A fitted model's guesses (not calculations):

Calculations on largely disordered Y3Rh on amorphous ZrO2 with ML-r2SCAN meta-GGA (remark: a learned potential made the glass; this method failed a lab check) yield an effective work function of 3.5 eV.

With ML-r²SCAN+rVV10, we obtain for a stack of two Hf₂PTe₂ monolayers (remark: this method failed a lab check) a work of separation of 0.36 J/m².

Calculations on a vanadium antisite on the Y site in YVO₄ (C2) with ML-HSE06 hybrid DFT (remark: further charges may be stable) yield a transition level above valence band (+1/0) of 2.1 eV.

With ML-r2SCAN meta-GGA, we obtain for a neutral Hf vacancy in HfRh4Ga3 (Pmmn) (Hf-rich) a formation energy of 3.0 eV.

With ML-r²SCAN+rVV10, we obtain for Cs₃Sr₂CaSb₃ (P2₁/c) a formation energy of -1.0 eV per atom.

Calculations on CoFeSe₃ (P2₁/m) with ML-r²SCAN+rVV10 yield a formation energy of -0.3 eV per atom.

Calculations on Sr₂Rh₄RuGe₃ (Pm) with ML-r2SCAN meta-GGA yield a shear modulus of 48 GPa.

With ML-r²SCAN+rVV10, we obtain for a-Al₂O₃-ZrO₂-HfO₂-La₂O₃ (molar ratio 20.8:32.2:33.6:13.4) (remark: a learned potential made the glass) a Young's modulus of 124 GPa.

With ML-r2SCAN meta-GGA, we obtain for BaCu₂Sn₃O₉·Li₂O (Cmcm) a hole mass of 5 m_e.

With ML-r²SCAN, quasi-harmonic to first order, we obtain for Ti₂GeSi (P2₁/m) a mean linear thermal expansion at 300 K by r2SCAN of 9 10⁻⁶/K.

Calculations on amorphous Si64C20H8N8 at 2.263 g/cm³ with ML-r2SCAN meta-GGA (remark: a learned potential made the glass) yield a static dielectric constant of 14.

With ML-r²SCAN+rVV10, we obtain for the TiAl(101)/anti-rutile-structured Ti₂N(111) interface (remark: this method failed a lab check) a work of separation of 3.1 J/m².